ML-r2SCAN gives Ca2Mg2CuAuO2 (space group #147) an interband ε2 (0.75 eV) of 21.5.

ML-r2SCAN gives In4Ga4Sn (space group I4/mmm) an interband ε2 (0.75 eV) of 87.

ML-r2SCAN predicts that La3Ni2Ga4 (space group #12) has an interband ε2 (0.75 eV) of 48.9.

ML-r2SCAN gives SrPtAl2 (space group #63) an interband ε2 (0.75 eV) of 36.9.